Task: estimate the ML-r²SCAN result for Hf in Au at 400 K.
Answer: GB segregation free energy -0.20 eV

Task: estimate the ML-r²SCAN result for Cu alloyed with Sn (T = 450 K).
Answer: GB segregation free energy -0.63 eV